Surrogate-model predictions for real and hypothetical materials (not calculations).

ML-r2SCAN gives amorphous HfO2 covered by MgY, with 4.5 O/nm² at the interface (remark: a learned potential made the glass; this method failed a lab check) an EWF of 3.31 eV. ML-r2SCAN+U gives Sb2RhO5 (I-4) a ΔHf of -1.24 eV atom⁻¹. ML-r2SCAN gives CaAlC2 (P-1) a rigidity modulus of 60 GPa. ML-r2SCAN+rVV10 predicts that Sc5BiTe7Se2 (P-4m2) has a rigidity modulus of 21.8 GPa. ML-r2SCAN gives Ag8Al7BO16 (P1) an effective hole mass of 7.2 m0. ML-r2SCAN gives a neutral missing rhodium atom in HfRhPdGa (I4/mmm) (Rh-rich) a formation energy E_f of 2.13 eV. ML-r2SCAN gives the (0001) surface of MnPd2 (P-3m1) a work function Φ of 4.63 eV. ML-HSE06 gives a gallium dopant on a zinc site in Zn2Si2As3P (C2) (remark: further charges may be stable) a (0/-) level relative to the valence band maximum of 1.84 eV. ML-r2SCAN predicts that K2SnTe3O12 (R-3m) (remark: without LO-TO splitting) has a maximum zone-center phonon frequency (no LO-TO splitting) of 867 1/cm. ML-r2SCAN predicts that Ru5CrIr4 (P4/mmm) has a plasma frequency of 7.05 eV. ML-HSE06 with spin–orbit coupling gives In0.75Al0.25P/GaSb on InP(110) (remark: this method failed a lab check) a CBM of GaSb relative to In0.75Al0.25P of 0.20 eV. ML-r2SCAN gives Hf4SiGe3O16 (P31m) a static εr of 14.4. ML-r2SCAN predicts that amorphous SiO2/HfO2 with an oxide layer of 50% In and 50% Th (remark: a learned potential made the glass; this method failed a lab check; the HfO2 is largely crystalline) has a threshold voltage shift of -0.214 V. ML-r2SCAN predicts that non-crystalline Zr0.88La0.12O1.61N0.22 (remark: a learned potential made the glass) has a static dielectric constant ε0 of 25.6. ML-PBEsol+U predicts that Ba2SrIrO6 (Fm-3m) has a static εr of 23.8. ML-r2SCAN predicts that a neutral missing zirconium atom in BaZr2S4 (Cmcm) (Zr-rich) has a formation energy E_f of 1.67 eV.